ML-r2SCAN+rVV10 predicts that cubic InP (110) on a monoclinic Nb$_{2}$O$_{5}$ (111) substrate has an interface dipole of -0.1 eV.
ML-r2SCAN+rVV10 predicts that hexagonal InN (0001)A on a rhombohedral Ca$_{2}$PI (0001) substrate has an interface dipole of -0.3 eV.
ML-r2SCAN+rVV10 gives cubic AlP (110) on a rock-salt NiO (100) substrate an interface dipole of 1.1 eV.
ML-r2SCAN+rVV10 predicts that γ-Bi$_{2}$MoO$_{6}$ (110) on a tetragonal Bi$_{2}$O$_{2}$Se (103) substrate has an interface dipole of -0.1 eV.
ML-r2SCAN+rVV10 gives Pm-3m MgAg(110) on Pnma Ca2Ge(011) an interface dipole of 1.7 eV.
ML-r2SCAN+rVV10 gives hcp Tl (10$\bar{1}$1) on a cubic Ge (110) substrate, coincidence cell 3 an interface dipole of -1.2 eV.
ML-r2SCAN+rVV10 gives monoclinic SrBi$_{2}$O$_{4}$ (100) on a cubic ScNiSb (110) substrate an interface dipole of -1.7 eV.
ML-r2SCAN+rVV10 predicts that orthorhombic Bi$_{2}$GeO$_{5}$ (100) on a trigonal MgBe$_{2}$N$_{2}$ (0001) substrate has an interface dipole of 0.5 eV.
ML-r2SCAN+rVV10 predicts that P63/mmc YCuO2(11-22) on I41/amd BaCu2O2(001) has an interface dipole of 1.0 eV.
ML-r2SCAN+rVV10 gives hexagonal Nb$_{4}$AlC$_{3}$ (0001) on a hexagonal WSe$_{2}$ (0001) substrate an interface dipole of 0.4 eV.
ML-r2SCAN+rVV10 gives cubic LiCl (100) on a chalcopyrite-type CuPN$_{2}$ (101) substrate an interface dipole of -0.4 eV.
ML-r2SCAN+rVV10 predicts that cubic CsF (100) on a cubic GaAs (111)B substrate, coincidence cell 2 has an interface dipole of -2.6 eV.
ML-r2SCAN+rVV10 predicts that monoclinic YNbO$_{4}$ (22$\bar{1}$) on an AgBS$_{2}$ (101) (I$\bar{4}$2d) substrate has an interface dipole of -0.3 eV.
ML-r2SCAN+rVV10 predicts that α-Pt$_{2}$Si (112) on a cubic ZnGa$_{2}$O$_{4}$ (100) substrate has an interface dipole of -0.4 eV.
ML-r2SCAN+rVV10 gives I41md TaP(001) on P21/c NdPO4(011) an interface dipole of 1.3 eV.
ML-r2SCAN+rVV10 gives Pm-3m LaSn3(100) on I4/mmm Ba2SnO4(001) an interface dipole of 2.5 eV.
ML-r2SCAN+rVV10 predicts that tetragonal NbAs (001) on an α-B$_{6}$O (01$\bar{1}$2) substrate has an interface dipole of -0.5 eV.
ML-r2SCAN+rVV10 predicts that hexagonal SrPd$_{5}$ (0001) on a foordite SnNb$_{2}$O$_{6}$ (100) substrate has an interface dipole of 0.7 eV.
ML-r2SCAN+rVV10 predicts that L21 Co$_{2}$MnAl (100) on a fluorite ThO$_{2}$ (111) substrate has an interface dipole of 1.2 eV.
ML-r2SCAN+rVV10 gives cubic Li$_{2}$Te (110) on a cubic ZrO$_{2}$ (111) substrate an interface dipole of 0.1 eV.
ML-r2SCAN+rVV10 gives rocksaline MgMoN$_{2}$ (0001) on a tetragonal HfO$_{2}$ (100) substrate an interface dipole of 0.6 eV.
ML-r2SCAN+rVV10 predicts that hexagonal AlN (11$\bar{2}$0) on a marcasite-type OsSb$_{2}$ (010) substrate has an interface dipole of -0.5 eV.
ML-r2SCAN+rVV10 predicts that P21/m V2O5(001) on Ima2 Ca2Al2O5(010) has an interface dipole of 1.1 eV.
ML-r2SCAN+rVV10 predicts that P4/nmm BiOCl(001) on I-42d CuAlS2(110) has an interface dipole of -0.5 eV.